Estimated by a model fitted to DFT

crystal, symmetry, system, functional, remark, result
zinc-blende GaP, F-43m, vacancy of Ga next to interstitial Mn, ML-predicted HSE, -, "Eb (neutral defects, > 0 is attractive) 3.45 eV"
tetragonal SrTiO3, I4/mcm, W substitutional on Sr paired with an interstitial H atom (W_Sr–H_i), ML-HSE, -, "Eb (Fermi level at the conduction band minimum, > 0 is attractive) 0.59 eV"
Al, Fm-3m, "Lu migration by the vacancy mechanism, fcc, on Al's site, paired with a vacancy of Al", estimated r²SCAN, -, migration barrier 1.69 eV
wurtzite ZnO, P63mc, Nb on Zn's site next to a vacancy of Zn, ML-estimated HSE, shallow levels aren't counted, (2+/+) defect level below the bottom of the conduction band 2.48 eV
monoclinic HfO2, P21/c, W on Hf's site next to interstitial Li, ML-estimated HSE, -, "Eb (W_Hf^2+ + Li_i^+ -> (W_Hf–Li_i)^3+, > 0 is attractive) -0.2 eV"
zinc-blende Si0.5Ge0.5, F-43m, "Ag substitutional on Ge paired with an interstitial H atom (Ag_Ge–H_i), modeled as an ordered alloy", ML-estimated HSE, -, "Eb (Ag_Ge^- + H_i^- -> (Ag_Ge–H_i)^2-, > 0 is attractive) 0.65 eV"
zinc-blende CdTe, F-43m, "migration of the S_Te–v_Te pair, doubly positive", ML-estimated r²SCAN, -, migration barrier 1.14 eV
cubic InP, F-43m, Ga substitutional on In paired with a Ga substitutional on In (Ga_In–Ga_In), estimated HSE, -, "Eb (Ga_In^0 + Ga_In^0 -> (Ga_In–Ga_In)^0, > 0 is attractive) -0.06 eV"
beta-Si3N4, P63/m, B substitutional on Si paired with a Cd substitutional on Si (B_Si–Cd_Si), surrogate HSE, -, "Eb (B_Si^0 + Cd_Si^0 -> (B_Si–Cd_Si)^0, > 0 is attractive) 0.88 eV"
ceria (CeO2), Fm-3m, As substitutional on O paired with a Mg substitutional on Ce (As_O–Mg_Ce), surrogate HSE, shallow levels aren't counted, (+/-) defect level above the top of the valence band 2.28 eV
β-Ga2O3, C2/m, Cd on Ga's site next to K on Ga's site, ML-estimated HSE, -, "Eb (Cd_Ga^0 + K_Ga^0 -> (Cd_Ga–K_Ga)^0, > 0 is attractive) 0.61 eV"
w-AlN, -, interstitial Cr atom paired with an interstitial Na atom (Cr_i–Na_i), ML-predicted HSE, shallow levels aren't counted, (4+/3+) defect level above the top of the valence band 0.17 eV
diamond cubic Si, -, substitutional C paired with substitutional Sc (C_Si–Sc_Si), ML-predicted HSE, -, "Eb (Fermi level in the middle of the gap, > 0 is attractive) 0.87 eV"
4H-SiC, -, Ca substitutional on Si paired with a F substitutional on Si (Ca_Si–F_Si), surrogate HSE, -, "Eb (Fermi level in the middle of the gap, > 0 is attractive) 2.37 eV"
theta-Al2O3, -, Ba substitutional on Al paired with a Lu substitutional on Al (Ba_Al–Lu_Al), ML-estimated HSE, shallow levels aren't counted, (+/0) defect level above the top of the valence band 1.13 eV
diamond (C), -, Ga-vacancy complex (Ga_C–v_C), ML-predicted HSE, -, "Eb (neutral defects, > 0 is attractive) 7.66 eV"
CuAu-I ordered In0.5Ga0.5As, -, "B substitutional on In paired with a Re substitutional on In (B_In–Re_In), modeled as an ordered alloy", ML-estimated HSE, -, "Eb (Fermi level at the conduction band minimum, > 0 is attractive) -0.05 eV"
zinc-blende ZnTe, F-43m, "interstitial Zr diffusion, doubly positive", estimated r²SCAN, -, migration barrier 1.45 eV
monoclinic ZrO2, P21/c, C on O's site next to I on O's site, ML-HSE, shallow levels aren't counted, (3+/+) defect level above the top of the valence band 2.69 eV
alpha-quartz SiO2, P3221, Zn substitutional on Si paired with a Zn substitutional on Si (Zn_Si–Zn_Si), ML-estimated HSE, -, "Eb (Fermi level at the conduction band minimum, > 0 is attractive) -2.57 eV"
bixbyite Sc2O3, -, La substitutional on Sc paired with an interstitial F atom (La_Sc–F_i), surrogate HSE, -, "Eb (La_Sc^0 + F_i^+ -> (La_Sc–F_i)^+, > 0 is attractive) 1.01 eV"
c-BN, -, Li substitutional on B paired with a Zr substitutional on B (Li_B–Zr_B), ML-estimated HSE, -, "Eb (Li_B^2- + Zr_B^+ -> (Li_B–Zr_B)^-, > 0 is attractive) 1.8 eV"
wurtzite GaN, P63mc, In substitutional on Ga paired with a Ta substitutional on Ga (In_Ga–Ta_Ga), surrogate HSE, -, "Eb (In_Ga^0 + Ta_Ga^0 -> (In_Ga–Ta_Ga)^0, > 0 is attractive) 0.1 eV"
bixbyite In2O3, -, Zn substitutional on In paired with an interstitial Na atom (Zn_In–Na_i), ML-estimated HSE, shallow levels aren't counted, (+/0) defect level above the top of the valence band 0.43 eV
rhombohedral YOF, R-3m, "interstitial Au diffusion, singly negative", ML-estimated HSE, -, migration barrier 1.41 eV
HfSiO4, I41/amd, Cu substitutional on Si paired with a Re substitutional on Hf (Cu_Si–Re_Hf), estimated HSE, shallow levels aren't counted, (2-/3-) defect level above the top of the valence band 5.11 eV
HfZrO4, Pc, "Al on Zr's site next to P on Hf's site, an ordered alloy", ML-HSE, shallow levels aren't counted, (0/2-) defect level above the top of the valence band 4.44 eV
rhombohedral LaAlO3, R-3c, "interstitial Si diffusion, doubly positive", estimated r²SCAN, -, migration barrier 1.9 eV
cuprite Cu2O, -, C substitutional on O paired with an interstitial H atom (C_O–H_i), surrogate HSE, -, "Eb (C_O^0 + H_i^+ -> (C_O–H_i)^+, > 0 is attractive) 0.56 eV"
α-quartz GeO2, P3121, "interstitial Ga diffusion, singly negative", surrogate r²SCAN, -, migration barrier 1.3 eV
La2O3, P-3m1, "Se migration by the vacancy mechanism, hexagonal, on O's site, paired with a vacancy of O, charge 0", ML-predicted HSE, -, migration barrier 2.85 eV
2H-MoS2, -, Ca substitutional on Mo paired with a Ti substitutional on Mo (Ca_Mo–Ti_Mo), ML-predicted HSE, -, "Eb (Ca_Mo^- + Ti_Mo^- -> (Ca_Mo–Ti_Mo)^2-, > 0 is attractive) 0.41 eV"